Predictions of a model fitted to DFT for materials that may not exist (not first-principles results):

Fm-3m YB12(110) on I222 Ag2BaSnSe4(001); ML-r²SCAN+rVV10 with HSE06 band edges (remark: this method failed a lab check); electron barrier: 0.9 eV